Surrogate-model predictions

| compound | method | remark | result |
|---|---|---|---|
| Pm-3m PdCu3(110) on Cmcm HfSi2(021) | ML-r2SCAN+rVV10 | - | work of separation per unit area 3.3 J m⁻² |
| I41/amd Sn(100) on P6/mmm TiB2(10-11) | ML-r2SCAN+rVV10 | - | work of separation per unit area 1.88 J m⁻² |
| NbRu (101) on a CaBr2 (110) substrate | ML-r2SCAN+rVV10 | this method failed a lab check: work of separation | work of separation per unit area 0.75 J m⁻² |
| Pb (111) on an Ag (111) substrate | ML-r2SCAN+rVV10 | - | work of separation per unit area 1.56 J m⁻² |
| Ti2GaN (0001) on a ThIr5 (0001) substrate | ML-r2SCAN+rVV10 | - | work of separation per unit area 6.67 J m⁻² |
| ThRh3 (111) on a TiSi2 (010) (Fddd) substrate | ML-r2SCAN+rVV10 | - | work of separation per unit area 4 J m⁻² |
| VTc (100) on a Sn (100) substrate | ML-r2SCAN+rVV10 | - | work of separation per unit area 3.84 J m⁻² |
| hexagonal ZnS (10-10) on a Dy2O2Te (101) substrate | ML-r2SCAN+rVV10 | - | work of separation per unit area 0.92 J m⁻² |
| YB12 (111) on a ZrW2 (111) substrate | ML-r2SCAN+rVV10 | - | work of separation per unit area 8 J m⁻² |
| HoRh (100) on an AlN (10-10) substrate | ML-r2SCAN+rVV10 | this method failed a lab check: work of separation | work of separation per unit area 2.63 J m⁻² |
| Pm-3m KMgF3(100) on P-62m CaP(10-10) | ML-r2SCAN+rVV10 | - | work of separation per unit area 0.87 J m⁻² |
| MgGeN2 (100) on a CaS (100) substrate | ML-r2SCAN+rVV10 | - | work of separation per unit area 0.89 J m⁻² |
| Pm-3n V3Ge(111) on P-3m1 Co2AlSi2(0001) | ML-r2SCAN+rVV10 | - | work of separation per unit area 4.7 J m⁻² |
| Sb2Te2Se (0001) on a hexagonal ZnS (10-10) [4H polytype] substrate | ML-r2SCAN+rVV10 | - | work of separation per unit area 0.26 J m⁻² |
| Im-3m Mo(100) on I41/amd Sn(101) | ML-r2SCAN+rVV10 | - | work of separation per unit area 3.81 J m⁻² |
| P63/mcm Y5Ge3(10-10) on P4/nmm SrHBr(001) | ML-r2SCAN+rVV10 | this method failed a lab check: work of separation | work of separation per unit area 0.47 J m⁻² |
| NaErS2 (0001) on a RbHoS2 (0001) substrate | ML-r2SCAN+rVV10 | - | work of separation per unit area 1.2 J m⁻² |
| Pd3S (001) on a ScNiBi (110) substrate | ML-r2SCAN+rVV10 | this method failed a lab check: work of separation | work of separation per unit area 2.3 J m⁻² |
| Mo3B2 (201) on an InP (110) substrate | ML-r2SCAN+rVV10 | this method failed a lab check: work of separation | work of separation per unit area 2.34 J m⁻² |
| F-43m AlAs(100) on Pnma Sr2Ge(001) | ML-r2SCAN+rVV10 | - | work of separation per unit area 1.49 J m⁻² |
| YbHg (100) on a ZrMo2 (110) substrate | ML-r2SCAN+rVV10 | - | work of separation per unit area 2.81 J m⁻² |
| BiGaO3 (001) on a NiSi3P4 (100) substrate | ML-r2SCAN+rVV10 | - | work of separation per unit area 1.09 J m⁻² |
| Immm Rb2PtS2(001) on Pnma Ca2Si(100) | ML-r2SCAN+rVV10 | - | work of separation per unit area 0.73 J m⁻² |
| Pt5Se4 (001) on a ZnSe2 (110) substrate | ML-r2SCAN+rVV10 | this method failed a lab check: work of separation | work of separation per unit area 0.72 J m⁻² |
| Bi (0001) on a K2PtCl6 (111) substrate | ML-r2SCAN+rVV10 | this method failed a lab check: work of separation | work of separation per unit area 0.32 J m⁻² |
| HfC (100) on a TaS3 (10-2) substrate | ML-r2SCAN+rVV10 | - | work of separation per unit area 1.02 J m⁻² |
| P4/nmm PrOI(001) on Ibam SiSe2(010) | ML-r2SCAN+rVV10 | - | work of separation per unit area 0.22 J m⁻² |
| HfW2 (100) on a ScTaO4 (110) substrate | ML-r2SCAN+rVV10 | this method failed a lab check: work of separation | work of separation per unit area 2.18 J m⁻² |
| PtCoO2 (0001) on a LaSeF (0001) substrate | ML-r2SCAN+rVV10 | this method failed a lab check: work of separation | work of separation per unit area 1.55 J m⁻² |
| K (110) deposited on YSi (010) | ML-r2SCAN+rVV10 | this method has passed no lab check, and failed one on pairs that react | interface separation energy 0.56 J m⁻² |
| Nb3B2 (110) on a TmIn3 (110) substrate | ML-r2SCAN+rVV10 | - | work of separation per unit area 3.26 J m⁻² |
| Co2Si (100) on an YZn (110) substrate | ML-r2SCAN+rVV10 | - | work of separation per unit area 4.19 J m⁻² |